Neural-network predictions for real and hypothetical materials (not first-principles results):

Q: What does ML-r2SCAN give for Y2Cu2NiIr (space group Cmcm, orthorhombic)?
A: The density of states at the Fermi level is 0.551 per eV per atom.